LiYZnCl6 in P-31c by ML-r²SCAN+rVV10 → hole mass 3.16 m_e
CaGa$_3$Mg(101) slab in No. 119 by ML-r2SCAN → work function 3.25 eV
Cu$_2$GeHf$_4$Rh$_2$Zn$_3$ in No. 225 by ML-r2SCAN → bulk modulus 155 GPa
BiLi$_2$Pt$_2$Sb in No. 216 by ML-HSE06 → predicted band gap 0.00 eV
monolayer MoS2 on Co(0001) by ML-r²SCAN+rVV10 → unrelaxed work of separation 1.32 J/m²
GaAsSb (Sb content 62.5%)/In$_{0.875}$Ga$_{0.125}$As$_{0.75}$Sb$_{0.25}$ on InP$_{0.5625}$Sb$_{0.4375}$(001) by ML-HSE06+SOC (remark: this method failed a lab check) → hole barrier from the first layer into the second 0.31 eV
AlO$_6$SbTi in No. 13 by ML-r2SCAN → predicted band gap 2.79 eV
GaLuO$_3$ in No. 194, gallium diffusion via vacancies, ion charge: 3, path: the easiest by ML-r²SCAN on a learned potential's paths → migration barrier 1.96 eV
BiBrH$_2$ in No. 166 by ML-HSE06 → predicted band gap 2.34 eV
La$_{16}$N$_5$Te$_{10}$(100) slab in No. 12 by ML-r²SCAN+rVV10 → work function 2.91 eV
a-As$_{34}$Sb$_{10}$Se$_{56}$ by ML-r²SCAN+D3 (remark: a learned potential made the glass) → formation energy -0.05 eV/atom
CuHg$_2$Rh$_3$Y$_2$(130) slab in No. 65 by ML-r²SCAN+rVV10 → surface energy 1.59 J/m²
BaGeO3 in C2/c, Te on Ge's site by ML-r²SCAN with HSE06 band edges (remark: further charges may be stable) → transition level above valence band (0/-1) 4.11 eV
HgTe2 in P3221 by ML-HSE06 → predicted band gap 0.92 eV
NaGaPt$_2$O$_5$·2H$_2$O in No. 15 by ML-r2SCAN → shear modulus 46.8 GPa
Gd$_3$NO$_5$Ti(221) slab in No. 36 by ML-r2SCAN → surface energy 1.13 J/m²
RhSbSe in No. 198, hydrogen substituting for selenium by ML-HSE06 (remark: further charges may be stable) → transition level above valence band (+1/0) 0.93 eV
CuGe$_3$H$_4$IN in No. 2 by ML-r²SCAN+rVV10 → bulk modulus 19.0 GPa
CaB2C4 in Amm2 by ML-r2SCAN → bulk modulus 137 GPa
crystalline Re$_3$Sn/a-ZrO$_2$ gate stack, with 2 interfacial O atoms per nm² by ML-r2SCAN (remark: a learned potential made the glass; this method failed a lab check) → effective work function 4.46 eV
O$_{14}$Sr$_5$W$_3$ in No. 14 by ML-r²SCAN+U → hole mass 9.3 m_e
Hf$_{47}$S$_{47}$SiV in No. 6 by ML-r2SCAN → predicted band gap 0.00 eV
amorphous SiO$_2$/HfO$_2$ gate stack with 75% Yb–25% Mg oxide dipole layer by ML-r2SCAN (remark: a learned potential made the glass; this method failed a lab check; the HfO2 is largely crystalline) → threshold shift -0.289 V
Pb dissolved in Pt at 750 K by ML-r2SCAN → free energy of segregation to grain boundaries -0.55 eV
a-Zr$_{0.6}$Al$_{0.4}$O$_{1.8}$/MoS$_2$ monolayer gate stack by ML-r²SCAN with hybrid band edges (remark: a learned potential made the glass; this method failed a lab check) → electron barrier 2.06 eV
K$_3$O$_8$P$_2$Sm in No. 11 by ML-r2SCAN → formation energy -2.83 eV per atom
Ag$_2$AlMg$_3$ in No. 227 by ML-r2SCAN → bulk modulus 68 GPa
polar orthorhombic hafnia-structured ZrO$_2$(110)–Fe(110) interface by ML-r²SCAN+rVV10 (remark: this method failed a lab check) → work of separation 1.94 J/m²
Ca$_2$Cu$_3$Ti$_4$ in No. 147 by ML-PBEsol → bulk modulus 67 GPa
Ag$_3$Al$_8$Na(01$\bar{1}$4) slab in No. 156 by ML-RPBE → adsorption energy of H by RPBE -0.04 eV
BBr$_3$(001) slab in No. 12, from the bulk band edges by ML-r²SCAN+rVV10 → ionization energy 7.20 eV
InGaP (In content 31.25%)/AlAsP (P content 37.5%) on GaAs(001) by ML-HSE06+SOC (remark: this method failed a lab check) → hole barrier from the first layer into the second 0.28 eV